Machine-learning estimates, not calculations

1. monoclinic HfO2, Mn on Hf's site next to interstitial Ni: ML-HSE06 (remark: shallow levels aren't counted) E_C − ε(+3/+2) 5.03 eV
2. rutile GeO2, Ga substituting for O and the Ba_Ge substitutional defect on neighbouring sites: ML-predicted HSE06 (remark: shallow levels aren't counted) transition level for +1/-1 relative to the VBM 2.72 eV
3. wurtzite AlN, Si_i carrying total charge +2: ML-estimated HSE06 rate-limiting migration barrier 1.14 eV
4. bixbyite In2O3 (Ia-3), substitutional Hf on the In sublattice beside Br at an O site: ML-HSE06 binding energy (positive if they attract) (Br_O(+1) + Hf_In(+1) → Br_O–Hf_In(+2)) -0.55 eV
5. monoclinic ZrO2, single As atom replacing Zr in the first coordination shell of a single Na atom replacing Zr: surrogate HSE06 binding energy for all-neutral constituents 4.21 eV
6. SrTiO3 (I4/mcm), Nb_int carrying total charge +3, tetragonal: estimated HSE06 energy barrier for diffusion (excluding formation) 2.03 eV
7. BAs, diffusing H interstitials in charge state +1, zinc-blende: surrogate HSE06 migration barrier 0.64 eV
8. ceria (CeO2), As_Ce-Y_Ce complex: estimated HSE06 (remark: shallow levels aren't counted) thermodynamic charge transition level (-2/-4) from the valence band 3.4 eV
9. α-GaN, nearest-neighbour configuration of As substituting for N and Y on the Ga sublattice: surrogate HSE06 (remark: shallow levels aren't counted) E(+2/+1) − E_VBM 0.12 eV
10. SiC (P63mc), Si-site Co with an adjacent Si vacancy [-1], 4H: ML-estimated HSE06 migration barrier 3.98 eV
11. CaF2 (Fm-3m), substitutional beryllium on the calcium sublattice next to carbon at a fluorine site: ML-HSE06 association energy for Be_Ca(0) + C_F(+5) → Be_Ca–C_F(+5) 2.4 eV
12. CuAu-I ordered InGaAs2 (P-4m2), Mo on Ga's site next to interstitial vanadium (V, which isn't a vacancy), an ordered alloy: surrogate HSE (remark: shallow levels aren't counted) trap level Et − Ev (2+/+) 0.19 eV
13. cubic Y2O3, Li_i-Mn_i complex: ML-HSE06 pair binding energy (Li_i(+1) + Mn_i(-1) → Li_i–Mn_i(0)) 0.6 eV
14. α-Al2O3 (R-3c), substitutional Mg on the Al sublattice next to a Re atom occupying an Al site: estimated HSE06 pair binding energy at total charge +3 1.69 eV
15. β-Si3N4 (P63/m), In-on-Si substitution as a nearest neighbour of Re occupying one Si site: surrogate HSE06 (remark: shallow levels aren't counted) position of the 0/-1 level above the VBM 3.44 eV
16. Ge (Fd-3m), H on the Ge site paired with a Ge vacancy, q = -1, diamond-cubic: ML-estimated r2SCAN hopping barrier for long-range diffusion 1.43 eV
17. HfZrO4 (Pc), Fe in place of one Zr atom next to Ta replacing a Hf atom, an ordered alloy: estimated HSE06 (remark: shallow levels aren't counted) transition level for 0/-1 relative to the VBM 3.03 eV
18. diamond, Al on C's site next to interstitial N: ML-HSE06 binding energy (positive if they attract) (Al_C(0) + N_i(+1) → Al_C–N_i(+1)) 2.42 eV
19. zinc-blende GaSb (F-43m), Cd_Ga-Li_i complex: ML-estimated HSE06 energy lowering upon pairing, Cd_Ga(-1) + Li_i(+1) → Cd_Ga–Li_i(0) 0.35 eV
20. anatase TiO2, interstitial F next to interstitial Na: ML-HSE06 (remark: shallow levels aren't counted) transition level below conduction band (+1/0) 2.64 eV
21. silicon, S_Si substitution next to an extra, interstitial nickel atom: ML-HSE06 complex binding energy, S_Si(+1) + Ni_i(0) → S_Si–Ni_i(+1) 0.2 eV
22. InGaZnO4 (P2/m), F at an interstitial site in the first coordination shell of the Ge_Ga substitutional defect, an ordered alloy: ML-estimated HSE06 binding energy (positive if they attract) (Ge_Ga(+1) + F_i(0) → Ge_Ga–F_i(+1)) -0.04 eV
23. bulk hexagonal BN, Si at a B site beside C at a B site: ML-HSE06 binding energy (positive if they attract) (C_B(+1) + Si_B(0) → C_B–Si_B(+1)) 0.36 eV
24. hafnon, HfSiO4, tantalum replacing a silicon atom beside antimony on the silicon site: estimated HSE06 energy lowering upon pairing, Sb_Si(-1) + Ta_Si(+1) → Sb_Si–Ta_Si(0) 0.65 eV
25. cuprite Cu2O, Fe occupying one Cu site next to the Al_Cu substitutional defect: surrogate HSE06 binding energy (positive if they attract) (Fermi level at mid-gap) 0.14 eV
26. zinc-blende CdTe, Be on Cd's site next to In on Cd's site: ML-predicted HSE06 binding energy (Fermi level at the valence band's top) 0.07 eV
27. 2H-WSe2 (P63/mmc), Sr_W-Zr_W pair: surrogate HSE06 (remark: shallow levels aren't counted) -2/-3 ionization level above the VBM 1.32 eV
28. β-Ga2O3, F interstitial immediately neighbouring the Ca_Ga substitutional defect: ML-predicted HSE06 (remark: shallow levels aren't counted) transition level above valence band (-1/-2) 1.79 eV
29. zinc-blende GaAs, vacancy on the Ga site beside Sb substituting for Ga: ML-predicted HSE06 energy gain upon Sb_Ga(+2) + v_Ga(-1) → Sb_Ga–v_Ga(+1) 0.87 eV
30. ZB InP, nearest-neighbour pair of S at a site normally held by P and substitutional Nb on the In site: estimated HSE06 neutral complex dissociation energy 0.35 eV
31. bulk 2H-WS2, complex of an Y_W substitution and an extra, interstitial hydrogen atom: ML-predicted HSE06 energy lowering upon pairing, Y_W(-1) + H_i(+1) → Y_W–H_i(0) 1.15 eV
32. rutile SnO2, Fe_Sn substitutional defect directly beside substitutional Na on the Sn site: estimated HSE06 binding energy for E_F pinned at the valence band's top 0.48 eV